Machine-learning estimates, not calculations

With ML-estimated HSE06, we obtain for Zr on Hf's site next to interstitial H in monoclinic HfO2 [P21/c] a binding energy (positive if they attract) (Zr_Hf(0) + H_i(-1) → Zr_Hf–H_i(-1)) of 0.11 eV.